{"formula": "Ba3CuSb2O9", "sg": "Cc", "xc": "ML-hybrid DFT (HSE06)", "estimated bandgap energy [eV]": 2.72}
{"formula": "amorphous tin zinc aluminum oxide (Zn/(Sn+Zn+Al) = 0.32, Al/(Sn+Zn+Al) = 0.3)", "xc": "ML-DFT (r2SCAN)", "remark": "a learned potential made the glass", "dielectric constant κ (static)": 12.7}
{"formula": "cubic Pb(100) on tetragonal Mo2B(001), fit 3", "xc": "ML-r2SCAN+rVV10", "remark": "this method failed a lab check", "work per unit area to separate the interface into two free surfaces [J/m²]": 2.65}
{"formula": "WB2/InGaAs2(001) interface", "xc": "ML-r2SCAN with HSE06 band edges", "remark": "this method failed a lab check", "electron Schottky barrier [eV]": -0.15}
{"formula": "NiGa/Ga2AsP(001) interface", "xc": "ML-DFT (r2SCAN)", "interfacial energy [J/m²]": 1.00}
{"formula": "orthorhombic MgGa2GeN4", "sg": "Pmn21, #31", "case": "(110) surface", "xc": "ML-DFT-PBEsol", "E_vac − E_VBM [eV]": 5.23}
{"formula": "Y2InSiMo2N6", "sg": "C2/m", "xc": "ML-DFT (r2SCAN)", "remark": "without LO-TO splitting", "highest phonon wavenumber at q = 0 (without LO–TO splitting) [cm-1]": 815}
{"formula": "Y2Ni4CuSb3", "sg": "P-4m2", "case": "(001) surface", "xc": "ML-DFT (r2SCAN)", "surface formation energy [J/m²]": 1.28}